Surrogate-model predictions

ML-predicted HSE gives a nearest-neighbor $\mathrm{Li_{i}}$–$\mathrm{F_{i}}$ pair in 4H-silicon carbide in P6$_3$mc a pairing energy for Fermi level in the middle of the gap (> 0 is attractive) of 1.09 eV. surrogate HSE predicts that a nearest-neighbor $\mathrm{O_{i}}$–$\mathrm{Ag_{Si}}$ pair in α-quartz silica in P3$_2$21 has a pairing energy for ($\mathrm{Ag_{Si}}$–$\mathrm{O_{i}}$)′′ formed from $\mathrm{Ag_{Si}}$′′ + $\mathrm{O_{i}}^{×}$ (> 0 is attractive) of 1.61 eV. estimated HSE gives a vanadium interstitial defect adjacent to a Fe interstitial defect in cubic yttria (remark: shallow levels aren't counted) a trap level E$_t$ − E$_v$ (5+/6+) of 0.63 eV. ML-estimated HSE predicts that interstitial C diffusion in germania (GeO$_2$) in P3$_1$21 (α-quartz, charge state +2) has a migration barrier of 1.22 eV. ML-estimated HSE gives a complex of a substitutional Mn atom and a substitutional Mo atom in diamond (C) (remark: shallow levels aren't counted) a trap depth E$_c$ − E$_t$ (0/1+) of 1.74 eV. ML-HSE gives a nearest-neighbor $\mathrm{Sb_{Al}}$–$\mathrm{As_{Al}}$ pair in α-aluminum oxide in R$\bar{3}$c a pairing energy for neutral pair from neutral constituents (> 0 is attractive) of 0.65 eV. ML-predicted r²SCAN predicts that interstitial As diffusion in HZO (HfZrO$_4$) in Pc (ordered ferroelectric, charge state +3) has a migration barrier of 2.05 eV. ML-estimated HSE predicts that F on O's site next to Si on O's site in rutile TiO2 in P42/mnm (remark: shallow levels aren't counted) has a trap depth E$_c$ − E$_t$ (0/1+) of 0.66 eV. surrogate r²SCAN gives interstitial B diffusion in lithium tantalate (LiTaO$_3$) in R3c (rhombohedral, charge state +1) a migration barrier of 1.25 eV. ML-predicted HSE gives a nearest-neighbor $\mathrm{F_{i}}$–$\mathrm{C_{P}}$ pair in indium phosphide (InP) (remark: shallow levels aren't counted) a trap level E$_t$ − E$_v$ (2−/0) of 0.99 eV. surrogate HSE gives a nearest-neighbor $\mathrm{Zn_{Si}}$–$\mathrm{Cu_{Si}}$ pair in disilicon dinitride oxide (Si$_2$N$_2$O) in Cmc2$_1$ a pairing energy for Fermi level at the valence band maximum (> 0 is attractive) of 0.79 eV. surrogate HSE gives a nearest-neighbor $\mathrm{N_{i}}$–$\mathrm{C_{Cu}}$ pair in copper(I) oxide (Cu$_2$O) in Pn$\bar{3}$m (remark: shallow levels aren't counted) a trap level E$_t$ − E$_v$ (1+/2+) of 0.1 eV. estimated HSE predicts that a nearest-neighbor $\mathrm{Mn_{i}}$–$\mathrm{Ga_{i}}$ pair in gallium nitride (GaN) (remark: shallow levels aren't counted) has a trap level E$_t$ − E$_v$ (4+/5+) of 0.56 eV. ML-estimated HSE gives a nearest-neighbor $\mathrm{H_{i}}$–$\mathrm{Ag_{Ge}}$ pair in zinc-blende SiGe (atomically ordered alloy) a pairing energy for ($\mathrm{Ag_{Ge}}$–$\mathrm{H_{i}}$)$^{×}$ formed from $\mathrm{Ag_{Ge}}$′ + $\mathrm{H_{i}}^{•}$ (> 0 is attractive) of 1.14 eV. ML-predicted HSE predicts that C on B's site next to Ge on B's site in BN in F-43m has a pairing energy for neutral pair from neutral constituents (> 0 is attractive) of 2.21 eV. ML-estimated HSE predicts that a nearest-neighbor $\mathrm{Zr_{Cd}}$–$\mathrm{F_{Te}}$ pair in cadmium telluride (CdTe) has a pairing energy for neutral pair from neutral constituents (> 0 is attractive) of 1.06 eV.